# Properties predicted by machine learning for materials that may not exist (not calculations)

| Formula | Symmetry | System | Functional | Remark | Result |
|---|---|---|---|---|---|
| CaNaAs3O9 | P-1, triclinic | As self-interstitial (As_i) | ML-r²SCAN with HSE06 band edges | further charges may be stable | transition level above valence band (+1/0) 3.94 eV |
| PdIn3 | Pm-3m, cubic | (111) surface plane | ML-r²SCAN | - | surface energy 0.43 J/m2 |
| ScPdSb(110) with a Ti2AlC(0001) overlayer | - | - | ML-r²SCAN+rVV10 | this method failed a lab check | work of separation 3.16 J/m² |
| amorphous 40.8P2O5·59.2SiO2 | - | - | ML-r²SCAN+rVV10 | a learned potential made the glass | formation energy -2.52 eV/atom |
| Mn4BaO6 | P4/mmm, tetragonal | neutral O vacancy (V_O), O-rich chemical potentials | ML-r²SCAN | - | formation energy 3.95 eV |
| Pd2IrTa | I4/mmm, tetragonal | - | ML-r²SCAN | - | plasma frequency 4.41 eV |
| GaLaO3 | Pnma, orthorhombic | Ga_La–La_Ga double antisite, charge: 0 | ML-r²SCAN | - | energy to exchange two nearby atoms 5.03 eV |
| Ti6Ta3Pb4C6Bi2 | C2/m, monoclinic | - | ML-r²SCAN | - | bulk modulus 60 GPa |
| Al0.3125Ga0.6875As0.625Sb0.375/In0.9375Al0.0625As0.6875P0.3125 (substrate: GaAs(001)) | - | - | ML-HSE06 + SOC | this method failed a lab check | hole barrier from the first layer into the second 0.28 eV |
| Ni6MnTaBa5O15 | I4/mmm, tetragonal | - | ML-r²SCAN+U | - | shear modulus 67 GPa |
| Fe(110) in contact with olivine-structured BeAl2O4(101) | - | - | ML-r²SCAN+rVV10 with HSE06 band edges | - | electron barrier 4.28 eV |
| Ti5BaPo18O36 | P3, trigonal | - | ML-r²SCAN+U | - | formation energy -1.62 eV/atom |
| β-Al0.75In0.5Ga0.75O3/β-Al1.5Ga0.5O3 on β-Ga2O3(001) | - | - | an ML model of a dielectric-dependent hybrid + SOC | this method failed a lab check | hole barrier from the first layer into the second 0.42 eV |
| monolayer WSSe (S side down) on In(001) | - | - | ML-r²SCAN+rVV10 with HSE06 band edges | this method failed a lab check | electron barrier 0.36 eV |
| largely disordered Ti3Tl on amorphous Al2O3 | - | - | ML-r²SCAN | a learned potential made the glass; this method failed a lab check | effective work function 3.74 eV |
| NpCe2Rb3S6 | C2/m, monoclinic | - | ML-r²SCAN+rVV10 | - | estimated band gap 0.63 eV |
| InGaAs (12.5% In)/Zn0.9375Mg0.0625Se0.25Te0.75 (substrate: GaAs(001)) | - | - | ML-HSE06 + SOC | this method failed a lab check | hole barrier from the first layer into the second -0.05 eV |
| Bi2InSr2 | Cmc2_1, orthorhombic | - | ML-GW (G₀W₀@HSE06) | - | estimated band gap 0.16 eV |
| SrPTe3 | P21/c | N on P's site, in the growth that favours it most | ML-r²SCAN+rVV10 with HSE06 band edges | further charges may be stable | formation energy with Fermi level in mid gap 2.78 eV |
| GaZn2Te4 | P4_2/n, tetragonal | - | ML-r²SCAN+rVV10 | - | formation energy -0.33 eV/atom |
| TlCu4S3 | P4/mmm | (101) surface | ML-r²SCAN | - | work function 4.64 eV |
| Ba3Mg2O2N2 | R-3m | - | ML-HSE06 | - | estimated band gap 1.94 eV |
| In2As5 | C2/m, monoclinic | - | ML-r²SCAN | - | shear modulus 19.0 GPa |
| Pt4Ni2AlY14 | P2_13, cubic | - | ML-r²SCAN | - | plasma frequency 1.29 eV |